Machine-learning estimates, not calculations

Calculations on orthorhombic BaMgF$_{4}$(010) with a pyrochlore Bi$_{2}$Ir$_{2}$O$_{7}$(110) overlayer with ML-predicted r2SCAN+rVV10 (remark: this method failed a lab check: work of separation) yield an ideal work of separation of 0.73 J m⁻².
Calculations on cubic KMgF$_{3}$(100) with a cubic Si(110) overlayer with ML-predicted r2SCAN+rVV10 yield an ideal work of separation of 0.31 J m⁻².
Calculations on tetragonal CuAlSe$_{2}$(103) with a hexagonal PtSn(10$\bar{1}$0) overlayer with ML-predicted r2SCAN+rVV10 (remark: this method failed a lab check: work of separation) yield an ideal work of separation of 0.89 J m⁻².
With ML-predicted r2SCAN+rVV10, we obtain for orthorhombic Mg$_{2}$SiO$_{4}$(100) with a rhombohedral MoB$_{2}$(10$\bar{1}$1) overlayer (remark: this method failed a lab check: work of separation) an ideal work of separation of 1.53 J m⁻².
With ML-predicted r2SCAN+rVV10, we obtain for cubic K$_{2}$SnCl$_{6}$(110) with a MgCu2-type ScNi$_{2}$(100) overlayer (remark: this method failed a lab check: work of separation) an ideal work of separation of 1.62 J m⁻².
Calculations on B1 TbTe(100) with a tetragonal CuMnAs(001) overlayer with ML-predicted r2SCAN+rVV10 yield an ideal work of separation of 1.75 J m⁻².
Calculations on the MgGa$_{2}$O$_{4}$(001) (spinel type)–Hf(0001) interface with ML-predicted r2SCAN+rVV10 (remark: this method failed a lab check: a work of adhesion's change between two substrates) yield an ideal work of separation of 2.28 J m⁻².
Calculations on the ZrSi$_{2}$(001) (C49 type)–La(111) interface with ML-predicted r2SCAN+rVV10 (remark: this method has passed no lab check, and failed one on pairs that react) yield an ideal work of separation of 2.5 J m⁻².
With ML-predicted r2SCAN+rVV10, we obtain for cubic LiBr(110) with a hexagonal Zr$_{5}$Si$_{3}$(10$\bar{1}$0) overlayer (remark: this method failed a lab check: work of separation) an ideal work of separation of 0.87 J m⁻².
Calculations on B1 CdO(100) with an InSe(0001) (P6$_{3}$/mmc) overlayer with ML-predicted r2SCAN+rVV10 yield an ideal work of separation of 0.44 J m⁻².
With ML-predicted r2SCAN+rVV10, we obtain for hexagonal Ta$_{2}$AlC(0001) with a hexagonal Cr$_{2}$AlC(0001) overlayer an ideal work of separation of 6.06 J m⁻².
With ML-predicted r2SCAN+rVV10, we obtain for hexagonal MoTe$_{2}$(0001) with a tetragonal Pt$_{2}$Si(101) overlayer (remark: this method failed a lab check: work of separation) an ideal work of separation of 0.87 J m⁻².
With ML-predicted r2SCAN+rVV10, we obtain for orthorhombic Bi$_{2}$MoO$_{6}$(100) with a tetragonal HfH$_{2}$(101) overlayer (remark: this method failed a lab check: work of separation) an ideal work of separation of 1.43 J m⁻².
Calculations on SiO$_{2}$(101) (P4$_{1}$2$_{1}$2) with an inverse perovskite Ti$_{3}$AlN(111) overlayer with ML-predicted r2SCAN+rVV10 (remark: this method failed a lab check: work of separation) yield an ideal work of separation of 2.94 J m⁻².
Calculations on hexagonal BN(0001) with a tetragonal NbPd$_{3}$(001) overlayer with ML-predicted r2SCAN+rVV10 (remark: this method failed a lab check: work of separation) yield an ideal work of separation of 0.69 J m⁻².
With ML-predicted r2SCAN+rVV10, we obtain for cubic YSb(100) with a tetragonal Ta$_{2}$Si(211) overlayer an ideal work of separation of 2.06 J m⁻².